Surrogate-model predictions

{"formula": "I41md NbAs(101) on P-3m1 MgO2H2(0001)", "xc": "ML-predicted r2SCAN+rVV10", "remark": "this method failed a lab check: work of separation", "work of separation [J/m²]": 0.37}
{"formula": "V(110)/Mo2N(101) (anti-anatase type)", "xc": "ML-predicted r2SCAN+rVV10", "remark": "this method has passed no lab check, and failed one on pairs that react", "work of separation [J/m²]": 5.71}
{"formula": "W2C(010) (Pbcn)/NiAl(111) (Pm-3m) interface", "xc": "ML-predicted r2SCAN+rVV10", "work of separation [J/m²]": 4.78}
{"formula": "ZrN(100) (Fm-3m)/CsCl(100) (Pm-3m) interface", "xc": "ML-predicted r2SCAN+rVV10", "remark": "this method failed a lab check: work of separation", "work of separation [J/m²]": 0.5}
{"formula": "Sb(0001) on ZrO2(110) (polar orthorhombic hafnia structure)", "xc": "ML-predicted r2SCAN+rVV10", "remark": "this method failed a lab check: a work of adhesion's change between two substrates", "work of separation [J/m²]": 0.51}
{"formula": "Fd-3m TiW(100) [bcc (100)] on R-3m As(0001)", "xc": "ML-predicted r2SCAN+rVV10", "work of separation [J/m²]": 2.82}
{"formula": "CdP2(100) (Pna21)/BN(0001) (P63/mmc) interface", "xc": "ML-predicted r2SCAN+rVV10", "work of separation [J/m²]": 0.29}
{"formula": "Co2Si(100) (Pnma)/SiO2(10-11) (P3221) interface", "xc": "ML-predicted r2SCAN+rVV10", "remark": "this method failed a lab check: work of separation", "work of separation [J/m²]": 2.21}
{"formula": "InTe(111) (Fm-3m)/K3OI(100) (Pm-3m) interface", "xc": "ML-predicted r2SCAN+rVV10", "remark": "this method failed a lab check: work of separation", "work of separation [J/m²]": 0.83}
{"formula": "Pm-3m ScPt(110) on Pm-3m SrHg(111)", "xc": "ML-predicted r2SCAN+rVV10", "work of separation [J/m²]": 1.73}
{"formula": "YPt3(100) (Pm-3m)/Bi2GeO5(110) (Cmc21) interface", "xc": "ML-predicted r2SCAN+rVV10", "remark": "this method failed a lab check: work of separation", "work of separation [J/m²]": 2.08}
{"formula": "Cu(100) (Fm-3m)/ZnS(111)A (F-43m) interface", "xc": "ML-predicted r2SCAN+rVV10", "remark": "this method failed a lab check: work of separation", "work of separation [J/m²]": 1.27}
{"formula": "Fm-3m Ag(111) on P-62m Pd2Ge(10-10)", "xc": "ML-predicted r2SCAN+rVV10", "work of separation [J/m²]": 2.32}
{"formula": "BaTiO3(010) (Amm2)/RbF(100) (Fm-3m) interface", "xc": "ML-predicted r2SCAN+rVV10", "work of separation [J/m²]": 0.68}
{"formula": "P63/mmc Ti2AlC(0001) on P-3c1 Mg4Ta2O9(0001)", "xc": "ML-predicted r2SCAN+rVV10", "remark": "this method failed a lab check: work of separation", "work of separation [J/m²]": 2.37}
{"formula": "TlBiS2(10-11) (R-3m)/Rb2HgO2(101) (I4/mmm) interface", "xc": "ML-predicted r2SCAN+rVV10", "work of separation [J/m²]": 0.67}